Neural-network predictions for real and hypothetical materials (not simulated directly):

At the ML-r2SCAN level, La4N2Se2S (space group C2/m) (at 300 K) shows a LTC along the c-axis of 2.82 W/mK.
At the ML-r2SCAN level, WCuF6 (space group Cc) (at 300 K) shows a LTC along the c-axis of 1.74 W/mK.
According to ML-r2SCAN, LiPrO2 (space group P21/c) (at 300 K) has a LTC along the c-axis of 2.76 W/mK.
According to ML-r2SCAN+rVV10, In2CdCl2F2 (space group C2/m) (at 300 K) has a LTC along the c-axis of 0.73 W/mK.
According to ML-r2SCAN, MoNb4MgSr3O15 (space group P31c) (at 300 K) has a LTC along the c-axis of 2.59 W/mK.
At the ML-r2SCAN level, PuLi8O6 (space group R-3) (at 300 K) shows a LTC along the c-axis of 3.8 W/mK.
According to ML-r2SCAN, RhFeZn3O6 (space group Pmm2) (at 300 K) has a LTC along the c-axis of 17.5 W/mK.
At the ML-r2SCAN level, barium chromate (space group I41/a) (at 300 K) shows a LTC along the c-axis of 1.14 W/mK.
At the ML-r2SCAN+U level, FeAlGeO6 (space group Pmma) (at 300 K) shows a LTC along the c-axis of 19.2 W/mK.
At the ML-r2SCAN level, Sr6LuScB6O18 (space group R-3) (at 300 K) shows a LTC along the c-axis of 1.99 W/mK.
At the ML-r2SCAN+rVV10 level, TaLi3Se4 (space group I-42m) (at 300 K) shows a LTC along the c-axis of 2.44 W/mK.
According to ML-r2SCAN+U, CoCa2F6 (space group Cmce) (at 300 K) has a LTC along the c-axis of 4.2 W/mK.
At the ML-r2SCAN level, Ti5SrO11 (space group Pnma) (at 300 K) shows a LTC along the c-axis of 2.53 W/mK.
According to ML-r2SCAN, LaY3Se4O2 (space group C2) (at 300 K) has a LTC along the c-axis of 1.93 W/mK.
At the ML-r2SCAN+U level, Nb2TiLaBa2Sb4O19 (space group C2) (at 300 K) shows a LTC along the c-axis of 1.81 W/mK.
At the ML-r2SCAN level, GaCr2AlLa6S14 (space group I222) (at 300 K) shows a LTC along the c-axis of 1.12 W/mK.